Compound, Symmetry, Theory, Result
Zn2Mn(PO4)2, No. 1, ML-r2SCAN+U, calculated density 3.90 g cm⁻³
SrYO(BO3), No. 62, ML-DFT-r2SCAN, polaron-renormalized hole effective mass 8.7 m₀
Rb2KOsO4, No. 139, ML-DFT-r2SCAN, calculated density 5.12 g cm⁻³
AcMo3(GaO3)4, No. 155, ML-r2SCAN+U, m_h* (ab plane) 8.4 m₀
MnRuBi, No. 189, ML-DFT-r2SCAN, ε_2 at 1 eV excluding the intraband (Drude) term 29.1
DyVO4, No. 141, ML-r2SCAN+rVV10, E 146 GPa
Zr6TiIr5, No. 71, ML-DFT-r2SCAN, dielectric loss factor ε″ at 633 nm wavelength 22.2
GeTaVO6, P42nm, ML-r2SCAN+U, vibrational free energy at 50 K 73.8 meV atom⁻¹
Sr3LaMn2O8, Amm2, ML-r2SCAN+U, g(E_F) 0.0550 per eV per atom
AlTa3O6, No. 182, ML-DFT-HSE06, predicted direct band gap 2.22 eV
FeNi4O5, No. 12, ML-r2SCAN+U and HSE06, infrared intensity sum 5372 km/mol
BiPbNbO6, No. 102, ML-r2SCAN shifted to the HSE06 gap, direct absorption edge (α = 1 μm⁻¹) 2.47 eV
Ca3AlP3, No. 62, ML-DFT-r2SCAN, minimal lattice thermal conductivity (k_min) 0.97 W/(m K)
Ca3Zr3Fe16Pt2, No. 148, ML-DFT-r2SCAN, bulk resistivity times mean free path along the axis where the product is largest 25.7 ×10⁻¹⁶ Ω m²
V12Rh3Ga, Pmmm, ML-DFT-r2SCAN, magnon bandwidth 124 meV
MgMn2Ga4, No. 139, ML-DFT-r2SCAN, root-mean-square Fermi velocity 5.64 ×10⁵ m/s